Li3Cr2Cd2O2F9 (space group Pm)
functional: ML-r2SCAN+U
hole mass: 13.1 m_e

CaScS3 (space group C2/c)
functional: ML-r2SCAN meta-GGA
hole mass: 1.44 m_e

SbPH8F2 (space group Imm2)
functional: ML-r2SCAN+rVV10
hole mass: 1.26 m_e

niobium dioxyfluoride (NbO2F) (space group P42/m)
functional: ML-r2SCAN meta-GGA
hole mass: 3.15 m_e

YLa(AsO4)2 (space group I-4m2)
functional: ML-r2SCAN meta-GGA
hole mass: 3.3 m_e

BaCoGe2O6 (space group C2/c)
functional: ML-r2SCAN+U
hole mass: 13.2 m_e

Pr2MoB2O9 (space group P-1)
functional: ML-r2SCAN meta-GGA
hole mass: 7.0 m_e

Ba2RhNpS6 (space group C2/m)
functional: ML-r2SCAN meta-GGA
hole mass: 2.65 m_e

NaAg3Be2F8 (space group R3)
functional: ML-r2SCAN meta-GGA
hole mass: 22.9 m_e

Ca26MgF54 (space group Fm-3m)
functional: ML-r2SCAN meta-GGA
hole mass: 9.6 m_e

double perovskite Ca2InNbO6
functional: ML-r2SCAN meta-GGA
hole mass: 4.2 m_e

Tl2(OH)Br (space group P21/m)
functional: ML-r2SCAN+rVV10
hole mass: 0.87 m_e

C18H38N4O8 (space group P-1)
functional: ML-r2SCAN+rVV10
hole mass: 13.1 m_e

Cs3PaAt6H4Pd (space group P1)
functional: ML-r2SCAN meta-GGA
hole mass: 2.45 m_e

Y2RuO7 (space group P-1)
functional: ML-r2SCAN meta-GGA
hole mass: 5.6 m_e

CuH2SeSO6 (space group P21/c)
functional: ML-r2SCAN meta-GGA
hole mass: 8.3 m_e

Mg2Cu3NiF12 (space group P21/c)
functional: ML-r2SCAN+U
hole mass: 18.9 m_e

Pb3Cr3Ti2O16 (space group P1)
functional: ML-r2SCAN+U
hole mass: 4.0 m_e

Ga2Ge3H5N2ClO5 (space group P-1)
functional: ML-r2SCAN+rVV10
hole mass: 3.02 m_e

Li(NO3)3·6H2O (space group P-1)
functional: ML-r2SCAN+rVV10
hole mass: 33 m_e

GaF2 (space group Cmce)
functional: ML-r2SCAN+rVV10
hole mass: 2.29 m_e

Co2V2O7 (space group P21/c)
functional: ML-r2SCAN+U
hole mass: 7.8 m_e

Na3Sc2TlO6 (space group C2/m)
functional: ML-r2SCAN meta-GGA
hole mass: 3.04 m_e

Cs2GaI5 (space group Pnma)
functional: ML-r2SCAN+rVV10
hole mass: 2.14 m_e